ordered Ba$_{0.2}$Ca$_{0.8}$Se in R$\bar{3}$m, No. 166, at a temperature of 300 K; ML-r2SCAN+rVV10; lattice component of thermal conductivity (κ$_{l}$): 5.7 W/m·K
Cl14 Fe1 Ga7 Sn1 in P$\bar{1}$, No. 2; ML-DFT (r2SCAN); hole effective mass along c: 5.4 m_0
Zr2Pd9Au in P4/mmm; ML-DFT (r2SCAN); ε$_{2}$^inter(0.75 eV): 27.9
TaIr3Al2 in P4/mmm; ML-DFT (r2SCAN); ε$_{2}$^inter(0.5 eV): 17.6
ordered Mg$_{0.25}$Zn$_{0.375}$Cd$_{0.375}$ in Pmmm, No. 47; ML-DFT (r2SCAN); elastic tensor component C$_{33}$: 77 GPa
YAgTeS in P21; ML-r2SCAN shifted to the HSE06 gap; theoretical maximum power conversion efficiency of a 0.5 μm thick solar cell from direct absorption: 17.8 %
Ag9 Nb1 in C2/m, No. 12; ML-DFT (r2SCAN); ε$_{2}$^inter(0.5 eV): 64
F4 O1 Si2 in Cc, No. 9; ML-r2SCAN+rVV10 shifted to the HSE06 gap; photon energy at which the direct absorption coefficient reaches 1 μm⁻¹: 6.37 eV
Ba4Sr2Ca12CePt5 in P1; ML-DFT (r2SCAN); lowest Drude plasma frequency: 1.25 eV
Al3 Pd4 Sc2 in C2/m, No. 12; ML-DFT (r2SCAN); ρλ: 16.6 ×10⁻¹⁶ Ω m²
Nd3GaO6 in Pc; ML-r2SCAN shifted to the HSE06 gap; theoretical maximum power conversion efficiency of a 0.5 μm thick solar cell from direct absorption: 0.0 %
Al6 Ca1 Hg2 in P4/mmm, No. 123; ML-DFT (r2SCAN); ε$_{2}$^inter(0.75 eV): 56
Ca5AsCl6F9 in C2/m; ML-r2SCAN+rVV10 and r2SCAN; Frohlich coupling strength for holes: 9.5
C$_{10}$H$_{9}$NO$_{3}$ in P$\bar{1}$, No. 2; ML-r2SCAN+rVV10; elastic tensor component C$_{13}$: 11 GPa
NaCoO2 in R-3m; ML-DFT (r2SCAN); lattice vibrational free energy at 1000 K: -159 meV/atom
Co1 Mn3 in I4/mmm, No. 139; ML-DFT (r2SCAN); elastic tensor component C$_{11}$: 189 GPa